Calculated results with some random noise added

Formula  Symmetry  Case  Theory  Result
beta-trisilicon tetranitride  -  Si–Hf defect pair (Si<sub>N</sub>–Hf<sub>Si</sub>)  approximate HSE06  binding energy (positive if they attract) (between neutral defects) 0.55 eV
Mo  Im-3m  B migration by the interstitial mechanism, bcc  approximate r2SCAN  migration barrier (in all three dimensions) 1.5 eV
polar orthorhombic hafnium dioxide  No. 29  V<sub>Hf</sub>-mediated Si<sub>Hf</sub> diffusion, charge state -4  approximate r2SCAN  migration barrier (along [1 0 0]) 2.95 eV
α-quartz SiO2  P3221  Al on Si's site next to Hf on Si's site  approximate HSE06  binding energy (positive if they attract) (Al_Si(-1) + Hf_Si(0) → Al_Si–Hf_Si(-1)) 0.01 eV